Approximate values: calculated results with some random noise added.

For H in an interstitial position next to Na substituting for Zn in wurtzite zinc oxide (remark: a level of Na_Zn may be missing), the complex binding energy (energy released on pairing) for Na(Zn)′ + H(i)• → (Na(Zn)–H(i))× expected from approximate PBE0 is about 0.8 eV.
Entry for O substituting for N next to O substituting for N in hexagonal boron nitride: approximate PBE0 complex binding energy (energy released on pairing) for O(N)× + O(N)• → (O(N)–O(N))• = about 0.27 eV.
Using approximate r²SCAN, we find that the complex binding energy (energy released on pairing) for Zr(La)• + V(O)× → (Zr(La)–V(O))• for Zr on La's site next to a vacancy of O in hexagonal La2O3 (P-3m1) is about 0.21 eV.
The complex binding energy (energy released on pairing) for C(N)′ + C(N)× → (C(N)–C(N))′ for C substituting for N next to C substituting for N in h-boron nitride (P6_3/mmc), according to approximate r²SCAN, is -0.28 eV.
[approximate PBE0] The complex binding energy (energy released on pairing) for Ga(Al)× + V(Al)× → (Ga(Al)–V(Al))× for an Al monovacancy next to Ga substituting for Al in corundum (alumina) (remark: Ga_Al–v_Al can rearrange into a lower defect; v_Al can rearrange into a lower defect) is about -0.24 eV.
The short answer is that the approximate r²SCAN complex binding energy (energy released on pairing) for Ga(Zr)× + Si(Zr)• → (Ga(Zr)–Si(Zr))• for Si substituting for Zr next to Ga substituting for Zr in baddeleyite (zirconia) (remark: the host may rearrange around Ga_Zr–Si_Zr(+1)) is about 0.85 eV.
According to approximate PBE0, the complex binding energy (energy released on pairing) for Y(La)× + Y(La)• → (Y(La)–Y(La))• for Y substituting for La next to Y substituting for La in hexagonal lanthanum oxide equals about -0.19 eV.
